ML-r2SCAN+rVV10 predicts that La5AlSe4 (I4/m) has a width of the hyperbolic region of 0.00 eV. ML-r²SCAN predicts that Ta2AlInB4 (I-4m2) has a width of the hyperbolic region of 0.00 eV. ML-r²SCAN gives Mg15Al4Ga (P4/mmm) a width of the hyperbolic region of 0.00 eV. ML-r²SCAN gives Zr6TaSi (R3c) a width of the hyperbolic region of 0.00 eV. ML-r²SCAN predicts that TiRu2AlC (Cmcm) has a width of the hyperbolic region of 0.00 eV. ML-r²SCAN gives Lu4GaSi (P4/mcc) a width of the hyperbolic region of 0.00 eV. ML-r²SCAN gives Ho3Co4As4 (P4/nmm) a width of the hyperbolic region of 0.00 eV. ML-r2SCAN+rVV10 gives Ba2Ga2SiTe9Au3 (P3m1) a width of the hyperbolic region of 0.00 eV. ML-r²SCAN predicts that Y3Rh2Ge (P21/m) has a width of the hyperbolic region of 0.00 eV. ML-r²SCAN predicts that CaCu2GeP (I4mm) has a width of the hyperbolic region of 0.02 eV. ML-r2SCAN+rVV10 gives Sr2Sb (I4/mmm) a width of the hyperbolic region of 0.09 eV. ML-r²SCAN gives Ti4NiPt (P4/mmm) a width of the hyperbolic region of 0.00 eV. ML-r²SCAN predicts that Ir5SiB2 (Cmme) has a width of the hyperbolic region of 0.00 eV. ML-r²SCAN gives Ca2CoSn4Ge2 (I4/mmm) a width of the hyperbolic region of 0.00 eV. ML-r²SCAN gives ZrV2Ti2 (R-3m) a width of the hyperbolic region of 0.00 eV. ML-r²SCAN gives AuAsSe3 (C2/m) a width of the hyperbolic region of 0.21 eV.